Estimated by a model fitted to DFT

We ran estimated r²SCAN+rVV10 on a R3m MoS$_{2}$ (0001)/P$\bar{3}$m1 CaMg$_{2}$As$_{2}$ (10$\bar{1}$1) junction and found that its work of separation (WoS) is 0.38 J/m^2.
We ran estimated r²SCAN+rVV10 on a Fm$\bar{3}$m Pt (100)/Pa$\bar{3}$ CuS$_{2}$ (110) junction and found that its work of separation (WoS) is 2.63 J/m^2.
We ran estimated r²SCAN+rVV10 on a Pm$\bar{3}$m LaMg (111)/Fddd RuGa$_{2}$ (001) junction (remark: this method failed a lab check: work of separation) and found that its work of separation (WoS) is 2.59 J/m^2.
We ran estimated r²SCAN+rVV10 on the WSi$_{2}$ (001)/RuAl (110) interface (remark: this method has passed no lab check, and failed one on pairs that react) and found that its interfacial cleavage energy is 4.24 J/m^2.
When a P4$_{2}$/mnm RuO$_{2}$ (100)/R$\bar{3}$c PrAlO$_{3}$ (11$\bar{2}$0) junction is calculated with estimated r²SCAN+rVV10 (remark: this method failed a lab check: work of separation), the work of separation (WoS) is 2.76 J/m^2.
We ran estimated r²SCAN+rVV10 on an Im$\bar{3}$m V (110)/P4$_{2}$/m PdS (101) junction (remark: this method failed a lab check: work of separation) and found that its work of separation (WoS) is 3.76 J/m^2.
We ran estimated r²SCAN+rVV10 on a Cmcm Nb$_{2}$B$_{3}$ (010)/P$\bar{1}$ Ca$_{2}$V$_{2}$O$_{7}$ (101) junction (remark: this method failed a lab check: work of separation) and found that its work of separation (WoS) is 1.74 J/m^2.
We ran estimated r²SCAN+rVV10 on the V-terminated VB$_{2}$ (0001)/TiAl (101) interface (remark: this method has passed no lab check, and failed one on pairs that react) and found that its interfacial cleavage energy is 4.55 J/m^2.